Machine-learning estimates, not calculations

Crystal, Case, Method, Charge-conserving binding energy for Sc_Hf(-1) + N_i(+1) → Sc_Hf–N_i(0) [eV]
monoclinic HfO2, Sc on Hf's site next to interstitial N, estimated HSE06, 0.62